# Learned estimates of DFT results for real and hypothetical materials

According to an ML model of a dielectric-dependent hybrid + spin-orbit coupling, a PbZr₀.₇₅Ti₀.₂₅O₃/lanthanum scandate heterostructure grown on SrTiO₃(001) (remark: this method failed a lab check) has a conduction band lineup (LaScO₃ measured from PbZr₀.₇₅Ti₀.₂₅O₃) of 2.21 eV.
According to ML-r²SCAN, Y₃Ca₈N₈ (100) (space group C2/m) has an E_surf of 0.62 J/m2.
According to ML-r2SCAN with HSE06 band edges, Sb vacancy in O3Sb2Te5 (space group I-43m) (remark: further charges may be stable) has a charge-state transition level (+1/0) referenced to the VBM of 0.23 eV.
According to ML-r²SCAN, AlGaCuNi (space group F4̄3m) has a plasma energy ħω_p of 7.37 eV.
According to ML-r²SCAN, the amorphous hafnium oxide–Mn₃W interface (remark: a learned potential made the glass; this method failed a lab check) has an effective gate work function φ_m,eff of 4.00 eV.
According to ML-r²SCAN, ZnIn₂Mn₂ (space group R3̄m) has a bulk modulus B of 65 GPa.
At the ML-r²SCAN level, Ni₁₁In₈Be₆Li₉ (space group P6̄m2) shows a bulk modulus B of 85 GPa.
According to ML-r²SCAN, Ta5N3 (space group Cmc21) has a bulk modulus B of 308 GPa.
According to ML-HSE06, Tm on Cd's site in Cd4TeSe3 (space group Pmm2) (remark: further charges may be stable; 4f levels left out) has a charge-state transition level (+1/0) referenced to the VBM of 1.26 eV.
According to ML-r2SCAN+rVV10 with HSE06 band edges, monolayer MoSe2 on RuO2(110) (remark: this method failed a lab check) has an E_c − E_F at the interface of 1.40 eV.
According to ML-r2SCAN+D3, a-Ga₄₅Ge₁₅Te₃₈Se₂ (remark: a learned potential made the glass) has an energy of formation of -0.25 eV per atom.
According to ML-r²SCAN, Hf₂B₈Mo₁₄Ru₅ (space group P4̄3m) has a plasma energy ħω_p of 2.64 eV.
At the ML model of a dielectric-dependent hybrid + spin-orbit coupling level, BaTiO3/NaSbO3 on LSAT(001) (remark: this method failed a lab check) shows a conduction band lineup (NaSbO₃ measured from BaTiO₃) of -0.84 eV.
According to ML-r²SCAN, Ga₄Au₃Ca (space group P4/mmm) has a bulk modulus B of 85 GPa.
According to ML-r²SCAN, Al₁₃Mo₂ (space group P1̄) has a formation energy of -0.14 eV per atom.
According to ML-GGA-PBEsol, HgNi₃N (space group Pm3̄m) has a predicted bandgap energy of 0.00 eV.